Rough figures, taken from calculations and perturbed at random

Task: estimate the approximate HSE06 result for Hf-site W next to an O vacancy defect in ordered Hf0.5Zr0.5O2 [Pc, monoclinic] (alloy with ordered site occupancy).
Answer: E(3+/2+) - E_VBM 3.07 eV

Task: estimate the approximate HSE06 result for N on O's site next to interstitial H in HfO2 [Pca21].
Answer: E(4+/2+) - E_VBM 1.45 eV

Task: estimate the approximate HSE06 result for Zr-site Ge next to Zr-site Ti in baddeleyite (zirconia).
Answer: binding energy (neutral defects, positive means attraction) -0.04 eV

Q: What does approximate HSE06 give for Si-site As next to C-site Cl in 4H-silicon carbide [P6_3mc, hexagonal]?
A: The binding energy (As_Si^{+} + Cl_C^{0} ⇌ (As_Si-Cl_C)^{+}, positive means attraction) is 1.38 eV.